At the ML-r²SCAN+rVV10 level, a single S ↔ Ge site swap in orthorhombic CaGeS2 (Pmc2_1) (charge: 0) shows an energy to exchange two nearby atoms of 2.99 eV. According to ML-r2SCAN, a single Ta ↔ Au site swap in tetragonal Ta8Au (I4/mmm) (charge: 0) has an energy to exchange two nearby atoms of 0.41 eV.